Machine-learning estimates, not calculations

Compound & Method & Work of separation [J/m^2] \\
\hline
rhombohedral BaGeF$_{6}$(11$\bar{2}$0) on orthorhombic CaSO$_{4}$(001) & ML-r²SCAN+rVV10 & 0.41 \\
hexagonal CaIn$_{2}$P$_{2}$(0001) on cubic AlP(111)A & ML-r²SCAN+rVV10 & 1.32 \\
P-6m2 LiPd(0001) on P21/m Nb2Se3(10-1) & ML-r²SCAN+rVV10 & 1.74 \\
antifluorite Na$_{2}$O(111) on hexagonal ZnO(0001)A & ML-r²SCAN+rVV10 & 1.24 \\